Surrogate-model predictions

crystal & theory & remark & ideal work of separation [J m-2] \\
\hline
P63/mmc Os(10-10) on Fm-3m KBr(110) & ML-estimated r2SCAN+rVV10 & this method failed a lab check: work of separation & 0.6 \\
Fm-3m Mg2Ge(111) on P21/c Ba2Bi2O5(100) & ML-estimated r2SCAN+rVV10 & - & 0.8 \\
I4/mmm In(110) on Pmc21 InGaN2(110) [wurtzite (10-10)] & ML-estimated r2SCAN+rVV10 & this method failed a lab check: work of separation & 1.5 \\
film of hexagonal Zr(0001) on rhombohedral Ga2O3(0001) & ML-estimated r2SCAN+rVV10 & this method failed a lab check: work of separation & 2.8 \\
Cr(110) on a KMgF3(110) substrate & ML-estimated r2SCAN+rVV10 & this method failed a lab check: a work of adhesion's change between two substrates & 0.8 \\
film of orthorhombic ScGe2(021) on δ-NbN(100) & ML-estimated r2SCAN+rVV10 & - & 1.7 \\
film of hexagonal LaSeF(0001) on orthorhombic CaSO4(100) & ML-estimated r2SCAN+rVV10 & - & 0.5 \\
film of trigonal Ta2C(0001) on cubic K2O(111) & ML-estimated r2SCAN+rVV10 & this method failed a lab check: work of separation & 0.7 \\
film of hexagonal NiSb(0001) on hexagonal Zr(10-11) & ML-estimated r2SCAN+rVV10 & - & 4.1 \\
film of tetragonal NbAs(103) on orthorhombic Sr2PdO3(001) & ML-estimated r2SCAN+rVV10 & this method failed a lab check: work of separation & 0.7 \\
film of cubic TaC(100) on orthorhombic K2S3(010) & ML-estimated r2SCAN+rVV10 & this method failed a lab check: work of separation & 1 \\
film of trigonal CaMg2N2(0001) on tetragonal CdAs2(100) & ML-estimated r2SCAN+rVV10 & - & 0.8 \\